Estimated by a model fitted to DFT

## C2/m Hf2Te(001) on P-3m1 La2O3(01-11)
ML-predicted r2SCAN+rVV10 results
remark: this method failed a lab check: work of separation
interface separation energy: 1.29 J/m^2

## I4/m Zr5Te4(110) on Pnma Ir3Si4(100)
ML-predicted r2SCAN+rVV10 results
interface separation energy: 1.56 J/m^2

## film of ScB2(0001) (P6/mmm) on PtCoO2(01-12) (R-3m)
ML-predicted r2SCAN+rVV10 results
interface separation energy: 4.41 J/m^2

## film of V3Si(110) (Pm-3n) on NdScO3(100) (Pnma)
ML-predicted r2SCAN+rVV10 results
remark: this method failed a lab check: work of separation
interface separation energy: 2.56 J/m^2

## film of NbN(10-10) (P-6m2) on CaH2(011) (Pnma)
ML-predicted r2SCAN+rVV10 results
remark: this method failed a lab check: work of separation
interface separation energy: 1.55 J/m^2

## film of YPt2(100) (Fd-3m) on Cu3NbS4(100) (P-43m)
ML-predicted r2SCAN+rVV10 results
remark: this method failed a lab check: work of separation
interface separation energy: 2.03 J/m^2

## film of SrNbO3(010) (Pnma) on PtSb(10-11) (P63/mmc)
ML-predicted r2SCAN+rVV10 results
interface separation energy: 1.69 J/m^2

## Ir(111) on SnO(001)
ML-predicted r2SCAN+rVV10 results
remark: this method failed a lab check: a work of adhesion's change between two substrates
work of interfacial separation per unit area: 1.91 J/m^2

## Ni(001) on TiB(210)
ML-predicted r2SCAN+rVV10 results
remark: this method has passed no lab check, and failed one on pairs that react
work of interfacial separation per unit area: 4.97 J/m^2

## film of FeP2(101) (Pnnm) on AgCuS(110) (Cmcm)
ML-predicted r2SCAN+rVV10 results
interface separation energy: 1.32 J/m^2

## film of Ag2O(100) (Pn-3m) on ThCu2P2(0001) (P-3m1)
ML-predicted r2SCAN+rVV10 results
interface separation energy: 1.45 J/m^2

## film of CdSnAs2(110) (I-42d) on Ca2Si(011) (Pnma)
ML-predicted r2SCAN+rVV10 results
interface separation energy: 1.4 J/m^2